The ML-estimated elastic constant C12 shown by As2Ga2In2MgS12 is 14.0 GPa. The ML-estimated elastic constant C12 shown by HoO12Sb3Sc4 is 78 GPa. The ML-estimated elastic constant C12 shown by Fe4TbTi8 is 58 GPa. The ML-estimated elastic constant C12 shown by O0.94Pd0.06 is 12.2 GPa. The ML-estimated elastic constant C12 shown by CSi2Ti is 88 GPa.